TiPdSi (F-43m, #216), Al-for-Si substitution (AlSi) by ML-r²SCAN with HSE06 band edges (remark: further charges may be stable) → (−/0) level relative to the valence band maximum 0.0 eV
In2SbSe5 (C2/m, #12), N-for-Se substitution (NSe) by ML-r²SCAN+rVV10 with HSE06 band edges (remark: further charges may be stable) → (−/0) level relative to the valence band maximum 0.1 eV
Cd4Te3S (Pmm2, #25), Li-for-Cd substitution (LiCd) by ML-HSE06 (remark: further charges may be stable) → (−/0) level relative to the valence band maximum 0.0 eV
CaYAgTe3 (P21/m, #11), Ag vacancy (VAg) by ML-r²SCAN+rVV10 with HSE06 band edges (remark: further charges may be stable) → (−/0) level relative to the valence band maximum 0.0 eV
Cs6InAs3 (P21/m, #11), Ta-for-As substitution (TaAs) by ML-r²SCAN with HSE06 band edges (remark: further charges may be stable) → (−/0) level relative to the valence band maximum 1.0 eV
Al2Ti2O7 (C2/c, #15), Fe-for-Al substitution (FeAl) by ML-DD-RSH-CAM (remark: further charges may be stable) → (−/0) level relative to the valence band maximum 4.8 eV
Sr3Mg2MnSbN3 (Fd-3m, #227), Al-for-N substitution (AlN) by ML-r²SCAN+rVV10 with HSE06 band edges (remark: further charges may be stable) → (−/0) level relative to the valence band maximum 0.7 eV
Sr2AlSbO5 (P212121), Al on Sb's site by ML-r²SCAN with HSE06 band edges (remark: further charges may be stable) → (−/0) level relative to the valence band maximum 3.8 eV
BaCu2O2 (I41/amd), K on Ba's site by ML-r²SCAN with HSE06 band edges (remark: further charges may be stable) → (−/0) level relative to the valence band maximum 0.2 eV
In7GaO12 (C2/c, #15), Fe-for-Ga substitution (FeGa) by ML-r²SCAN with HSE06 band edges (remark: further charges may be stable) → (−/0) level relative to the valence band maximum 3.2 eV
Ba2SnO4 (I4/mmm, #139), F-for-O substitution (FO) by ML-HSE06 (remark: further charges may be stable) → (−/0) level relative to the valence band maximum 4.0 eV
Cs4Na6Mg2Zn3Si5 (P21/c), V on Zn's site by ML-r²SCAN with HSE06 band edges (remark: further charges may be stable) → (−/0) level relative to the valence band maximum 1.0 eV
SnSe2 (P-3m1), Cr on Sn's site by ML-r²SCAN+rVV10 with HSE06 band edges (remark: further charges may be stable) → (−/0) level relative to the valence band maximum 0.9 eV
Li3YGa11N13 (P3221, #154), interstitial N (N_{i}) by ML-r2SCAN (remark: further charges may be stable) → (−/0) level relative to the valence band maximum 2.2 eV
ZnTaO3F (P-1), Ce on Zn's site by ML-DD-RSH-CAM (remark: further charges may be stable) → (−/0) level relative to the valence band maximum 6.7 eV
Zn2SnGeAs4 (I-4), As vacancy by ML-DD-RSH-CAM (remark: further charges may be stable) → (−/0) level relative to the valence band maximum 0.6 eV